crystalline W3Ru on amorphous Al2O3 with 2 O/nm² between them
functional: ML-r2SCAN
remark: a learned potential made the glass; this method failed a lab check
effective gate work function φ_m,eff: 4.5 eV

Mg0.3125Hg0.6875S–Hg0.5625Zn0.25Mg0.1875S heterointerface on Zn0.25Mg0.75S(110)
functional: ML-HSE06+SOC
remark: this method failed a lab check
valence band offset E_v(Hg0.6875Mg0.3125S) − E_v(Hg0.5625Zn0.25Mg0.1875S): 0.1 eV

monolayer MoSi2N4 supported on PdBi2
functional: ML-r2SCAN+rVV10 with HSE06 band edges
remark: this method failed a lab check
Schottky barrier Φ_n: 0.2 eV

AgMg(110) deposited on BaWO4(001)
functional: ML-r2SCAN+rVV10 with HSE06 band edges
Schottky barrier Φ_n: 1.3 eV

a-Ta0.94Al0.06OxNy (N/(N+O) = 0.28)
functional: ML-r2SCAN+rVV10
remark: a learned potential made the glass
E_form: -2.5 eV/atom

Sc2Ru3Sn (space group P-3m1)
functional: ML-r2SCAN
E_f: -0.6 eV/atom

K2PdGe5S12 (space group P21)
functional: ML-HSE06
predicted bandgap: 2.7 eV

Os3Ti–a-Al2O3 interface, interfacial oxygen 2 nm⁻²
functional: ML-r2SCAN
remark: a learned potential made the glass
unrelaxed work of separation: 2.4 J m-2

amorphous Al2O3/ZnO-doped SiO2 (15.6 mol% Al2O3 and 5.8 mol% ZnO)
functional: ML-r2SCAN+rVV10
remark: a learned potential made the glass
modulus of elasticity: 75 GPa

CaB12C2 (space group Imma), at 300 K
functional: ML-r2SCAN
κ_L (isotopically pure): 57 W/(m·K)

CaPd2In (331) (space group Fm-3m)
functional: ML-r2SCAN
work function: 3.2 eV

a-SiO2-Al2O3-Ta2O5 (17.9 mol% Al2O3 and 14.6 mol% Ta2O5, balance SiO2)
functional: ML-r2SCAN
remark: a learned potential made the glass
E_form: -3.0 eV/atom

a-Si0.57Ti0.43OxNy (N/(N+O) = 0.9)
functional: ML-r2SCAN+rVV10
remark: a learned potential made the glass
mass per unit volume: 3.5 g/cm3

TeO3 (space group R-3c)
functional: ML-HSE06
predicted bandgap: 2.9 eV

Co2P (space group P4/nmm), (001) surface
functional: ML-r2SCAN
specific surface energy: 1.8 J m-2

Mn2HfAu9 (space group P4/mmm)
functional: ML-r2SCAN
predicted bandgap: 0.0 eV